- MgRhF6 (magnesium rhodium fluoride) (space group C2/m, monoclinic): ML-HSE06 ε_inf 2.53
- Li4ScPu3Se8 (lithium scandium plutonium selenide) (space group R-3m, rhombohedral): ML-r²SCANh ε_inf 6.63
- Lu3MgO6 (lutetium magnesium oxide) (space group P-1, triclinic): ML-r²SCAN+U ε_inf 4.28
- ordered Ba0.5Ca0.5Te (space group R-3m, rhombohedral): ML-HSE06 ε_inf 5.55
- Sc2Ge2O7 (space group P-3m1): ML-r2SCAN r2SCAN high-frequency relative permittivity 3.71
- BeAl2GeAs4 (space group I-4): ML-r2SCAN r2SCAN high-frequency relative permittivity 9.9
- Cs3Cd2GaTe2AsS3 (space group P-1): ML-HSE06 ε_inf 4.70
- In3Al3Nb3Si3CO22 (space group P-1, triclinic): ML-r²SCAN and HSE06 ε_inf 3.81
- RaSnBiMoF10 (space group C2/c): ML-r²SCAN+U and HSE06 ε_inf 2.81
- Ba4Sc3Ti3Nb3C4O30 (space group P1): ML-HSE06 ε_inf 3.68
- HgMn2UO6 (mercury manganese uranium oxide) (space group R3, rhombohedral): ML-HSE06 ε_inf 5.26
- BaCaMn2O5 (barium calcium manganese oxide) (space group P4/mmm, tetragonal): ML-HSE06 ε_inf 4.87
- CsK7Cr8Se8S8 (space group Pmc21): ML-HSE06 ε_inf 5.80
- PrGaO3 (space group Pnma): ML-r²SCAN and r²SCAN+rVV10 ε_inf 4.44
- GaBa2SbS5 (space group Pnma, orthorhombic): ML-HSE06 ε_inf 5.35
- Nb2ZnCo3P8O29 (space group P212121): ML-r²SCAN+U and HSE06 ε_inf 2.94
- ordered LiCaBr1.2Cl1.8 (space group Cmc21, orthorhombic): ML-r2SCAN r2SCAN high-frequency relative permittivity 2.79
- CsSmMgSe3 (cesium samarium magnesium selenide) (space group Cmcm, orthorhombic): ML-r2SCAN r2SCAN high-frequency relative permittivity 4.59
- Fe2V2O7 (space group C2/m): ML-HSE06 ε_inf 5.49
- RhVP2O8F2 (space group P-1, triclinic): ML-HSE06 ε_inf 4.69
- CuMnO2 (copper manganese oxide) (space group R-3m, rhombohedral): ML-r²SCAN+U and HSE06 ε_inf 6.11
- BaTa2O6 (barium metatantalate) (space group P321, trigonal): ML-HSE06 ε_inf 3.99
- Ac4GdLu3O12 (actinium gadolinium lutetium oxide) (space group P21, monoclinic): ML-r2SCAN ε_inf 4.20
- NiZnMn2O6 (nickel zinc manganese oxide) (space group C2/m, monoclinic): ML-HSE06, on the structure from r²SCAN+U ε_inf 5.29